# Predictions of a model fitted to DFT

Sr9Si2GeO3 [C2/c], (001) surface / ML-r2SCAN+rVV10 / IP 2.5 eV
Ti3As [Pnma], (201) surface / ML-PBEsol / surface energy per unit area 2.1 J/m2